ML estimates for real and hypothetical materials

Br5 K2 Ni1 (space group I4mm) by ML-r2SCAN+U+rVV10 → hole effective mass along the c axis 1.98 m_e